Estimated by a model fitted to DFT

## SiC (F-43m), Hf migration by the interstitial mechanism, 3C, charge +1
estimated r2SCAN results
kinetic barrier to long-range diffusion: 1.83 eV